Learned estimates of DFT results:

ML-DD-RSH-CAM gives Cl at the O position (Cl_{O}) in ZnO (zinc oxide) in F-43m (remark: further charges may be stable) a (+1/0) donor level above the valence band of 3.65 eV.

ML-r2SCAN with HSE06 band edges gives Cl on Se's site in Be3Cd3Si10Se18 in Pmc21 (remark: further charges may be stable) a (+1/0) donor level above the valence band of 1.24 eV.

ML-HSE06 hybrid DFT gives I at the Se position (I_{Se}) in ordered MgTe0.75Se0.25 in Cm (remark: further charges may be stable) a (+1/0) donor level above the valence band of 3.02 eV.

ML-DD-RSH-CAM predicts that Si at the Al position (Si_{Al}) in Ba3Al4O9 (barium aluminum oxide) in P-1 (remark: further charges may be stable) has a (+1/0) donor level above the valence band of 6.91 eV.